At the ML-r2SCAN with hybrid band edges level, amorphous Dy0.9Ta0.1O0.97N0.42 on monolayer MoSe2 (remark: a learned potential made the glass; this method failed a lab check; 4f levels left out) shows a CBO (Dy0.9Ta0.1O0.97N0.42 relative to MoSe2) of 2.41 eV.
At the ML-r2SCAN with hybrid band edges level, amorphous Al0.8B0.2O1.5 on InGaAs2 (remark: a learned potential made the glass; this method failed a lab check) shows a CBO (Al0.8B0.2O1.5 relative to InGaAs2) of 3.48 eV.
At the ML-r2SCAN with hybrid band edges level, amorphous Si0.8Gd0.2O1.9 on 4H-SiC (remark: a learned potential made the glass; this method failed a lab check) shows a CBO (Si0.8Gd0.2O1.9 relative to 4H-SiC) of 2.59 eV.
According to ML-r2SCAN with hybrid band edges, a Mg2Nd2O5/4H-SiC gate stack (remark: a learned potential made the glass; this method failed a lab check; 4f levels left out) has a CBO (Mg2Nd2O5 relative to 4H-SiC) of 0.00 eV.
At the ML-r2SCAN with hybrid band edges level, a Si0.9Zn0.1O1.9/1L WSe2 gate stack (remark: a learned potential made the glass; this method failed a lab check) shows a CBO (Si0.9Zn0.1O1.9 relative to WSe2) of 1.81 eV.
According to ML-r2SCAN with hybrid band edges, after melting in r2SCAN, amorphous La0.6Hf0.4O1.7 on InGaAs2 (remark: this method failed a lab check) has a CBO (La0.6Hf0.4O1.7 relative to InGaAs2) of 2.88 eV.
At the ML-r2SCAN with hybrid band edges level, a Ta0.7Si0.3O2.35/4H-SiC gate stack (remark: a learned potential made the glass; this method failed a lab check) shows a CBO (Ta0.7Si0.3O2.35 relative to 4H-SiC) of 0.63 eV.
According to ML-r2SCAN with hybrid band edges, an AlN0.14O1.29/Ga2AsP gate stack (remark: a learned potential made the glass; this method failed a lab check) has a CBO (Al1O1.29N0.14 relative to Ga2AsP) of 1.72 eV.
According to ML-r2SCAN with hybrid band edges, a Zr0.3Hf0.7O2/InGaAs2 gate stack (remark: a learned potential made the glass; this method failed a lab check) has a CBO (Hf0.7Zr0.3O2 relative to InGaAs2) of 2.68 eV.
At the ML-r2SCAN with hybrid band edges level, amorphous Mg0.7Dy0.3O1.15 on Si (remark: a learned potential made the glass; this method failed a lab check; 4f levels left out) shows a CBO (Mg0.7Dy0.3O1.15 relative to Si) of 1.50 eV.
At the ML-r2SCAN with hybrid band edges level, a Ti0.6Zn0.4O1.6/4H-SiC gate stack (remark: a learned potential made the glass; this method failed a lab check) shows a CBO (Ti0.6Zn0.4O1.6 relative to 4H-SiC) of -0.18 eV.
According to ML-r2SCAN with hybrid band edges, a Lu2Si2O7/1L MoS2 gate stack (remark: a learned potential made the glass; this method failed a lab check) has a CBO (Lu2Si2O7 relative to MoS2) of 2.85 eV.
According to ML-r2SCAN with hybrid band edges, a Ta2Ti2O9/1L MoS2 gate stack (remark: a learned potential made the glass; this method failed a lab check) has a CBO (Ta2Ti2O9 relative to MoS2) of 0.78 eV.
According to ML-r2SCAN with hybrid band edges, a Zr0.8Pr0.2O1.9/GaN gate stack (remark: a learned potential made the glass; this method failed a lab check; 4f levels left out) has a CBO (Zr0.8Pr0.2O1.9 relative to GaN) of 1.43 eV.
At the ML-r2SCAN with hybrid band edges level, a Ge0.4Zr0.6O2/Si gate stack (remark: a learned potential made the glass; this method failed a lab check) shows a CBO (Zr0.6Ge0.4O2 relative to Si) of 1.20 eV.
At the ML-r2SCAN with hybrid band edges level, amorphous Al0.6Y0.4O1.29N0.14 on 4H-SiC (remark: a learned potential made the glass; this method failed a lab check) shows a CBO (Al0.6Y0.4O1.29N0.14 relative to 4H-SiC) of 0.67 eV.
At the ML-r2SCAN with hybrid band edges level, amorphous Mg0.6Ta0.4O1.6 on GaN (remark: a learned potential made the glass; this method failed a lab check) shows a CBO (Mg0.6Ta0.4O1.6 relative to GaN) of 1.69 eV.
According to ML-r2SCAN with hybrid band edges, a Sr0.8Hf0.2O1.2/Ge gate stack (remark: a learned potential made the glass; this method failed a lab check) has a CBO (Sr0.8Hf0.2O1.2 relative to Ge) of 2.14 eV.
According to ML-r2SCAN with hybrid band edges, an Y0.9Zr0.1O1.29C0.14/SiGe gate stack (remark: a learned potential made the glass; this method failed a lab check) has a CBO (Y0.9Zr0.1O1.29C0.14 relative to SiGe) of 1.81 eV.
According to ML-r2SCAN with hybrid band edges, a Ti0.9Al0.1O1.67N0.19/SiGe gate stack (remark: a learned potential made the glass; this method failed a lab check) has a CBO (Ti0.9Al0.1O1.67N0.19 relative to SiGe) of 0.36 eV.
According to ML-r2SCAN with hybrid band edges, amorphous Si0.5Sm0.5O1.27N0.32 on SiGe (remark: a learned potential made the glass; this method failed a lab check; 4f levels left out) has a CBO (Si0.5Sm0.5O1.27N0.32 relative to SiGe) of 2.34 eV.
At the ML-r2SCAN with hybrid band edges level, a Dy0.5Si0.5O1.27N0.32/GaN gate stack (remark: a learned potential made the glass; this method failed a lab check; 4f levels left out) shows a CBO (Dy0.5Si0.5O1.27N0.32 relative to GaN) of 2.34 eV.
At the ML-r2SCAN with hybrid band edges level, amorphous Lu2O3 on monolayer MoS2 (remark: a learned potential made the glass; this method failed a lab check) shows a CBO (Lu2O3 relative to MoS2) of 3.18 eV.
At the ML-r2SCAN with hybrid band edges level, amorphous Tb2O3 on InGaSb2 (remark: a learned potential made the glass; this method failed a lab check; 4f levels left out) shows a CBO (Tb2O3 relative to InGaSb2) of 2.53 eV.
At the ML-r2SCAN with hybrid band edges level, a Si0.2Hf0.8O2/Si3Ge gate stack (remark: a learned potential made the glass; this method failed a lab check) shows a CBO (Hf0.8Si0.2O2 relative to Si3Ge) of 2.02 eV.
At the ML-r2SCAN with hybrid band edges level, amorphous In0.6La0.4O1.5 on 4H-SiC (remark: a learned potential made the glass; this method failed a lab check) shows a CBO (In0.6La0.4O1.5 relative to 4H-SiC) of -1.54 eV.
According to ML-r2SCAN with hybrid band edges, a Ta0.6Sm0.4O2.1/4H-SiC gate stack (remark: a learned potential made the glass; this method failed a lab check; 4f levels left out) has a CBO (Ta0.6Sm0.4O2.1 relative to 4H-SiC) of 0.31 eV.
At the ML-r2SCAN with hybrid band edges level, an Y0.7Ta0.3O1.54N0.17/4H-SiC gate stack (remark: a learned potential made the glass; this method failed a lab check) shows a CBO (Y0.7Ta0.3O1.54N0.17 relative to 4H-SiC) of 0.08 eV.
According to ML-r2SCAN with hybrid band edges, amorphous P0.8Dy0.2O1.67N0.42 on Si (remark: a learned potential made the glass; this method failed a lab check; 4f levels left out) has a CBO (P0.8Dy0.2O1.67N0.42 relative to Si) of 3.38 eV.
According to ML-r2SCAN with hybrid band edges, amorphous SiO2 on Si3Ge (remark: a learned potential made the glass; this method failed a lab check) has a CBO (SiO2 relative to Si3Ge) of 3.44 eV.
At the ML-r2SCAN with hybrid band edges level, a Ta0.8Ti0.2O2.4/GaN gate stack (remark: a learned potential made the glass; this method failed a lab check) shows a CBO (Ta0.8Ti0.2O2.4 relative to GaN) of 1.10 eV.
According to ML-r2SCAN with hybrid band edges, amorphous ZrO2 on monolayer WS2 (remark: a learned potential made the glass; this method failed a lab check) has a CBO (ZrO2 relative to WS2) of 1.41 eV.